crystal & space group & case & functional & workfunction [eV] \\
\hline
triclinic Ho$_{5}$Sb$_{7}$ & P-1 & (2-11) surface plane & ML-r2SCAN+rVV10 & 4.33 \\
Cu3Au-type VIr$_{3}$ & - & (111) surface plane & ML-DFT-r2SCAN & 5.35 \\